ML estimates:

With ML-r2SCAN+rVV10 with HSE06 band edges, we obtain for CdP2(100) (Pna2_1) with a MgAl2O4(110) (Fd-3m) overlayer a VBO (MgAl2O4 − CdP2) of -3.09 eV.
With ML-r2SCAN+rVV10 with HSE06 band edges, we obtain for Pr2O2Te(101) (I4/mmm) with an Ag2BaGeS4(100) (I-42m) overlayer (remark: 4f levels left out) a VBO (Ag2BaGeS4 − Pr2O2Te) of -0.73 eV.
Calculations on PrBr3(11-20) (P6_3/m) with a KAs(010) (P2_12_12_1) overlayer with ML-r2SCAN+rVV10 with HSE06 band edges (remark: 4f levels left out) yield a VBO (KAs − PrBr3) of 3.82 eV.
With ML-r2SCAN+rVV10 with HSE06 band edges, we obtain for Pmn21 Cu2MgSiSe4(110) on Fd-3m Si(110), fit 3 a VBO (Cu2MgSiSe4 − Si) of -0.61 eV.
Calculations on GdNbO4(010) (C2/c) with a TiO2(101) (P4_2/mnm) overlayer with ML-r2SCAN+rVV10 with HSE06 band edges (remark: 4f levels left out) yield a VBO (TiO2 − GdNbO4) of 1.22 eV.
With ML-r2SCAN+rVV10 with HSE06 band edges, we obtain for KAuO2(011) (Pmmm) with a CaSnO3(0001) (R-3) overlayer a VBO (CaSnO3 − KAuO2) of -0.14 eV.
Calculations on BaS3(101) (P-42_1m) with a CsCl(110) (Pm-3m) overlayer with ML-r2SCAN+rVV10 with HSE06 band edges yield a VBO (CsCl − BaS3) of -2.15 eV.
Calculations on Mg3NF3(100) (Pm-3m) with a MgSc2S4(110) (Fd-3m) overlayer with ML-r2SCAN+rVV10 with HSE06 band edges yield a VBO (MgSc2S4 − Mg3NF3) of 0.38 eV.
With ML-r2SCAN+rVV10 with HSE06 band edges, we obtain for KMgF3(100) (Pm-3m) with a ZrSe2(0001) (P-3m1) overlayer a VBO (ZrSe2 − KMgF3) of 3.12 eV.
With ML-r2SCAN+rVV10 with HSE06 band edges, we obtain for P-3m1 Nd2O2Se(01-11) on P-3m1 Cs2PtC2(11-20) (remark: 4f levels left out) a VBO (Nd2O2Se − Cs2PtC2) of -1.27 eV.
Calculations on R-3m RbLaO2(10-14) on P63mc CdS(0001)A with ML-r2SCAN+rVV10 with HSE06 band edges yield a VBO (RbLaO2 − CdS) of -0.40 eV.
With ML-r2SCAN+rVV10 with HSE06 band edges, we obtain for CdS(110) (F-43m) with a NaBr(110) (Fm-3m) overlayer a VBO (NaBr − CdS) of -1.17 eV.